Approximate values: calculated results with some random noise added.

According to approximate r²SCAN+rVV10 with HSE06 band edges, the ΔEc (film relative to the substrate) for Pnma Cd2GeAs4(001) on P-3m1 Er2O2Se(01-11) (remark: 4f levels left out) equals about -1.26 eV.
Question: For P-3m1 MgO2H2(0001) on P-3m1 SnS2(0001), what is the ΔEc (film relative to the substrate) in approximate r²SCAN+rVV10 with HSE06 band edges? Answer: about 5.9 eV.
Note that the approximate r²SCAN+rVV10 with HSE06 band edges ΔEc (film relative to the substrate) for Sr3Sn2O7 (100) [Cmcm] on Sr3P4 (110) [Fdd2] is 0.2 eV.
Our approximate r²SCAN+rVV10 with HSE06 band edges estimate of the ΔEc (film relative to the substrate) for Te (10-10) [P3121] on RbErS2 (10-14) [R-3m] (remark: 4f levels left out) is -1.61 eV.
Modelling 4H SiC(11-20) on C2/c BiO2(100) with approximate r²SCAN+rVV10 with HSE06 band edges, one finds that the ΔEc (film relative to the substrate) is 1.08 eV.
